Surrogate-model predictions

ML-estimated HSE06 predicts that a Mn_Ti substitution paired with Zr on the Sr site in tetragonal SrTiO3 (remark: shallow levels aren't counted) has a ε(+2/+1) referenced to the valence band edge of 1.49 eV.

ML-estimated HSE06 gives Ge on the Si site paired with P replacing a Si atom in β-Si3N4 a binding energy (positive if they attract) (Ge_Si(0) + P_Si(-1) → Ge_Si–P_Si(-1)) of 0.29 eV.

ML-HSE06 gives a complex of a F_i interstitial and a Fe_i interstitial in rutile GeO2 a binding energy (positive if they attract) (F_i(-1) + Fe_i(+2) → F_i–Fe_i(+1)) of 1.38 eV.

estimated HSE06 gives the Cl_N-Si_Ga complex in wurtzite GaN a charge-conserving binding energy for Cl_N(+2) + Si_Ga(+1) → Cl_N–Si_Ga(+3) of -1.36 eV.